Machine-learning estimates, not calculations

Within ML-estimated HSE06, Na on Sc's site next to interstitial Ni in cubic Sc2O3 (space group Ia-3) is found to have a binding energy (energy released on pairing) for EF at the CBM of 0.18 eV.
Within surrogate HSE06, the vacancy-chromium pair (V_{C}–Cr_{i}) in C (carbon) (space group Fd-3m) is found to have a binding energy (energy released on pairing) for V_{C}′ + Cr_{i}′ ⇌ (V_{C}–Cr_{i})′′ of 7.87 eV.